Surrogate-model predictions

crystal & theory & remark & W$_{sep}$ [J/m²] \\
\hline
film of PdHg (110) on Sn (100) & estimated r2SCAN+rVV10 & - & 1.6 \\
film of Ru (10$\bar{1}$0) on LaMg (100) & estimated r2SCAN+rVV10 & - & 3.7 \\
film of Cu$_{3}$Ge (001) on Ba$_{2}$Nb$_{5}$O$_{9}$ (001) & estimated r2SCAN+rVV10 & - & 1.4 \\
film of GdScO$_{3}$ (001) on Nd$_{2}$O$_{2}$Se (01$\bar{1}$1) & estimated r2SCAN+rVV10 & - & 1.3 \\
Fd-3m PrPt2(111) on Fm-3m Ar(100) & estimated r2SCAN+rVV10 & this method failed a lab check: work of separation & 0.3 \\
I-4 Cu2ZnSnS4(001) on F-43m GaAs(100) & estimated r2SCAN+rVV10 & - & 2.4 \\
film of Nb$_{3}$Si (100) on Bi$_{2}$Ir$_{2}$O$_{7}$ (100) & estimated r2SCAN+rVV10 & - & 3.7 \\
Pnma TiB(101) on Im-3m Mo(110) & estimated r2SCAN+rVV10 & - & 4.9 \\
film of TiN (100) on PdHg (101) & estimated r2SCAN+rVV10 & - & 1.5 \\
F-43m ZnSe(100) on Pnma La2TiO5(100) & estimated r2SCAN+rVV10 & - & 1.2 \\
film of CoB (110) on LiC (101) & estimated r2SCAN+rVV10 & this method failed a lab check: work of separation & 1.7 \\
film of MgPd (100) on ZnCl$_{2}$ (110) & estimated r2SCAN+rVV10 & this method failed a lab check: work of separation & 1 \\
I4/mcm Ni2B(101) on P4/mbm Hf3Ge2(111) & estimated r2SCAN+rVV10 & - & 4.3 \\
P-3m1 ZrTe2(0001) on Ibam SiS2(100) & estimated r2SCAN+rVV10 & this method failed a lab check: work of separation & 0.2 \\
film of BaMoO$_{3}$ (100) on Zr$_{3}$Te (100) & estimated r2SCAN+rVV10 & - & 3.1 \\
Im-3 IrSb3(110) on F-43m BAs(110) & estimated r2SCAN+rVV10 & - & 1.6 \\
I-42d CuAlSe2(110) on Cc Ga2Se3(010) & estimated r2SCAN+rVV10 & - & 1.2 \\
P63/mmc Zr2InN(10-10) on Pn-3m Ag2O(110) & estimated r2SCAN+rVV10 & this method failed a lab check: work of separation & 3.2 \\
film of Y$_{4}$C$_{5}$ (110) on Sb$_{2}$Te (0001) & estimated r2SCAN+rVV10 & - & 1 \\
film of Ba$_{2}$Nb$_{5}$O$_{9}$ (001) on BaSnO$_{3}$ (100) & estimated r2SCAN+rVV10 & this method failed a lab check: work of separation & 3.2 \\
rhombohedral LiCoO₂(101̄4) covered by orthorhombic CuSe₂(101) & estimated r2SCAN+rVV10 & this method failed a lab check: work of separation & 1 \\
film of Bi$_{2}$TeO$_{5}$ (100) on Cu$_{2}$WS$_{4}$ (001) & estimated r2SCAN+rVV10 & - & 0.3 \\
F-43m AlP(100) on P-31m SrSb2O6(10-12) & estimated r2SCAN+rVV10 & - & 2.6 \\
film of NdScO$_{3}$ (001) on CaCd$_{2}$As$_{2}$ (0001) & estimated r2SCAN+rVV10 & - & 0.8 \\